Output of a DFT surrogate for real and hypothetical materials:

| compound | symmetry | functional | Debye temperature [K] |
|---|---|---|---|
| C2 Ga1 Mo4 V1 | No. 187 | ML-DFT (r2SCAN) | 543 |
| B1 S3 Tl3 | No. 11 | ML-r2SCAN+rVV10 | 116 |
| Au2 In1 Sc2 | No. 127 | ML-DFT (r2SCAN) | 261 |
| Ca3Sc21TlI3Br36 | Pm | ML-r2SCAN+rVV10 | 208 |
| Ba2 Cu1 Fe1 | No. 160 | ML-r2SCAN+rVV10 | 119 |
| Ba2 Cu8 O11 Sc1 Sr1 Y1 | No. 2 | ML-DFT (r2SCAN) | 340 |
| CaGeAs2 | I-42d | ML-DFT (r2SCAN) | 189 |
| Co2 Ga1 Pd1 Sc4 | No. 166 | ML-DFT (r2SCAN) | 405 |
| Nb2 Rh5 | No. 65 | ML-DFT (r2SCAN) | 467 |
| Ca2Al2ZnAg3Pd8 | Fm-3m | ML-DFT (r2SCAN) | 259 |
| Gd1 O6 Sc3 | No. 61 | ML-r2SCAN+U | 573 |
| LaNi2O5 | Pbam | ML-r2SCAN+U | 500 |
| HfPt5P | P4/mmm | ML-DFT (r2SCAN) | 250 |
| CuIrF6 | R-3 | ML-DFT (r2SCAN) | 280 |
| Sc2CdSiNi2 | P63/mmc | ML-DFT (r2SCAN) | 390 |
| Ba3 Bi4 Rh2 | No. 12 | ML-r2SCAN+rVV10 | 153 |
| Mg2 Nd1 | No. 71 | ML-DFT (r2SCAN) | 248 |
| Ga5 Pd5 Pt3 Sc2 | No. 194 | ML-DFT (r2SCAN) | 294 |
| As1 Ge1 Hf1 | No. 129 | ML-DFT (r2SCAN) | 346 |
| Pd2 Ru1 Sc3 Sn3 | No. 189 | ML-DFT (r2SCAN) | 313 |
| As1 S2 Sc4 | No. 63 | ML-DFT (r2SCAN) | 439 |
| Ba1 Fe1 Ge2 Rh1 | No. 119 | ML-DFT (r2SCAN) | 269 |
| BaCa12LaAg7Au | P-1 | ML-DFT (r2SCAN) | 175 |
| Ga1 La8 Zn3 | No. 221 | ML-DFT (r2SCAN) | 177 |